Output of a DFT surrogate for possibly hypothetical materials (not calculations):

ML-DFT (r2SCAN) run on Co11Cu4 (space group P-1, #2), Co–Cu exchange defect, charge: 0 finished: E_f (close antisite pair) = -0.05 eV